Estimates for ideal, clean interfaces

1. BaO(100) (Fm3̄m) with a TaGe₂(101̄1) (P6₂22) overlayer: ML-estimated r2SCAN+rVV10 (remark: this method failed a lab check: work of separation) work of separation per unit area 0.9 J/m²
2. Ag₂BaGeS₄(001) (I4̄2m) with an AuI(001) (P4₂/ncm) overlayer: ML-estimated r2SCAN+rVV10 work of separation per unit area 0.2 J/m²
3. CaSnO₃(0001) (R3̄) with a Ru(0001) (P6₃/mmc) overlayer: ML-estimated r2SCAN+rVV10 (remark: this method failed a lab check: work of separation) work of separation per unit area 0.8 J/m²
4. NaCl(100) (Fm3̄m) with an YNi₂(100) (Fd3̄m) overlayer: ML-estimated r2SCAN+rVV10 (remark: this method failed a lab check: work of separation) work of separation per unit area 0.4 J/m²
5. LaCuO₂(011̄2) (R3̄m) with a Fe₃O₄(100) (Fd3̄m) overlayer: ML-estimated r2SCAN+rVV10 (remark: this method failed a lab check: work of separation) work of separation per unit area 1.4 J/m²
6. film of TiN(001) on YAlO₃(010): ML-estimated r2SCAN+rVV10 (remark: this method failed a lab check: a work of adhesion's change between two substrates) interface separation energy 2 J/m²
7. SrCaGe(100) (Pnma) with a V(100) (Im3̄m) overlayer: ML-estimated r2SCAN+rVV10 (remark: this method failed a lab check: work of separation) work of separation per unit area 1.3 J/m²
8. P63/mmc CuS(0001) on P213 RhSi(111): ML-estimated r2SCAN+rVV10 work of separation per unit area 2.4 J/m²
9. I4mm BaSrTi2O6(100) [perovskite (110)] on F-43m AgI(110): ML-estimated r2SCAN+rVV10 work of separation per unit area 0.6 J/m²
10. P-3m1 TiTe2(0001) on Pm-3m TbMg(100): ML-estimated r2SCAN+rVV10 work of separation per unit area 2.1 J/m²
11. K₂Se(110) (Fm3̄m) with a Ti₅Si₃(101̄1) (P6₃/mcm) overlayer: ML-estimated r2SCAN+rVV10 (remark: this method failed a lab check: work of separation) work of separation per unit area 1.1 J/m²
12. Cu(110) (Fm3̄m) with a Bi₂Ru₂O₇(110) (Fd3̄m) overlayer: ML-estimated r2SCAN+rVV10 work of separation per unit area 2.2 J/m²
13. V₃Sb(110) (Pm3̄n) with a TaS₃(101̄) (P2₁/m) overlayer: ML-estimated r2SCAN+rVV10 work of separation per unit area 3.9 J/m²
14. Pm-3m Sc3InN(111) on P63/mmc Zr2N2S(0001): ML-estimated r2SCAN+rVV10 (remark: this method failed a lab check: work of separation) work of separation per unit area 2.6 J/m²
15. Ru(0001) on Ta2B(101) (CuAl2 structure): ML-estimated r2SCAN+rVV10 (remark: this method has passed no lab check, and failed one on pairs that react) interface separation energy 5.3 J/m²
16. film of Pt₃Sn(111) on NaCl(001): ML-estimated r2SCAN+rVV10 (remark: this method failed a lab check: a work of adhesion's change between two substrates) interface separation energy 0.4 J/m²
17. GaN(101̄0) (P6₃mc) with a TiGa₃(001) (I4/mmm) overlayer: ML-estimated r2SCAN+rVV10 (remark: this method failed a lab check: work of separation) work of separation per unit area 2.1 J/m²
18. P63/mmc Be(0001) on R-3 MgPSe3(0001): ML-estimated r2SCAN+rVV10 (remark: this method failed a lab check: work of separation) work of separation per unit area 0.2 J/m²
19. NiGe(001) (Pnma) with a CoGe(110) (C2/m) overlayer: ML-estimated r2SCAN+rVV10 work of separation per unit area 2.9 J/m²
20. I4/mcm Ba3SiO5(112) on Cmc21 K2Se3(100): ML-estimated r2SCAN+rVV10 work of separation per unit area 0.4 J/m²
21. Cmcm ScSi(111) on Fm-3m HfC(100): ML-estimated r2SCAN+rVV10 work of separation per unit area 2.2 J/m²
22. Pm-3m VTc(110) on P4/nmm LaCuOSe(101): ML-estimated r2SCAN+rVV10 (remark: this method failed a lab check: work of separation) work of separation per unit area 2 J/m²
23. Re(0001) (P6₃/mmc) with a V₆C₅(0001) (P3₁12) overlayer: ML-estimated r2SCAN+rVV10 work of separation per unit area 5.9 J/m²
24. PdHg(110) (P4/mmm) with a NiS(022̄1) (R3m) overlayer: ML-estimated r2SCAN+rVV10 work of separation per unit area 1.3 J/m²